Surrogate-model predictions

cubic ThRh$_{3}$(100) on top of tetragonal PbF$_{4}$(001)
functional: ML-estimated r2SCAN+rVV10
remark: this method failed a lab check: work of separation
work of separation per unit area: 7 J/m2